Estimated by a model fitted to DFT

α-quartz SiO2, nearest-neighbour pair of F at a site normally held by O and interstitial Na; surrogate HSE06; energy released by the reaction F_O(-1) + Na_i(-1) → F_O–Na_i(-2) 0.1 eV
diamond, N at an interstitial site next to Mg at a site normally held by C; ML-estimated HSE06; energy gain upon Mg_C(0) + N_i(+1) → Mg_C–N_i(+1) 4.59 eV
hexagonal GaN, complex of scandium on the gallium site and interstitial chromium; ML-predicted HSE06 (remark: shallow levels aren't counted); transition level above valence band (+2/+1) 1.65 eV
monoclinic ZrO2, Be_Zr substitution next to substitutional Hf on the Zr sublattice; estimated HSE06; fixed-charge binding energy (q = 0) 0.09 eV
monoclinic HfO2, nearest-neighbor pair of a Hf interstitial and W substituting for Hf; ML-HSE06 (remark: shallow levels aren't counted); (+4/+3) level measured from the valence band maximum 3 eV
Si2N2O (Cmc21), Na interstitial in the first coordination shell of one Sn atom in place of a host Si atom; ML-HSE06; binding energy (positive if they attract) (Sn_Si(0) + Na_i(+1) → Sn_Si–Na_i(+1)) 0.29 eV
wurtzite BeO, B atom occupying a Be site next to a Cr atom at an interstitial site; estimated HSE06 (remark: shallow levels aren't counted); -1/-2 ionization level above the VBM 7.82 eV
θ-Al2O3, C atom occupying an Al site paired with a Mg atom occupying an Al site; ML-HSE06; charge-conserving binding energy for C_Al(-2) + Mg_Al(-1) → C_Al–Mg_Al(-3) -0.53 eV
Si (Fd-3m), -1 state of the Na_Si–V_Si complex, diamond-cubic; ML-predicted r2SCAN; migration barrier 2.21 eV
4H-SiC, complex of Cl in place of one C atom and an O_C substitution; estimated HSE06; neutral complex dissociation energy 1.25 eV
zinc-blende ZnTe, interstitial Co atoms with charge 0; ML-r2SCAN; kinetic barrier to long-range diffusion 0.36 eV
zinc-blende SiGe, boron on the germanium site next to magnesium substituting for germanium, an ordered alloy; ML-predicted HSE06; binding energy with the Fermi level at mid-gap -0.38 eV
tetragonal rutile SnO2, 1NN complex of an extra Cu atom between lattice sites with interstitial Mn; surrogate HSE06; energy lowering upon pairing, Cu_i(+2) + Mn_i(+4) → Cu_i–Mn_i(+6) -2.02 eV
rhombohedral LaAlO3, Hf on La's site next to interstitial Ni; estimated HSE06 (remark: shallow levels aren't counted); transition level for 0/-1 relative to the VBM 5.17 eV
zinc-blende ZnS, complex of Li in place of one Zn atom and Te on the S site; ML-predicted HSE06; binding energy, neutral complex from neutral partners 1.04 eV
BN (F-43m), Cu_B substitution paired with substitutional Sc on the B sublattice; ML-predicted HSE06 (remark: shallow levels aren't counted); +1/0 level relative to the VBM 0.24 eV